Estimates for ideal, clean interfaces

According to ML-estimated r²SCAN+rVV10, Fm-3m PaN(100) on P42/mnm IrO2(110) has a work of separation of 4.92 J/m².
According to ML-estimated r²SCAN+rVV10, B2 TmTl(111) deposited on tetragonal Ti5Si4(100) has a work of separation of 2.61 J/m².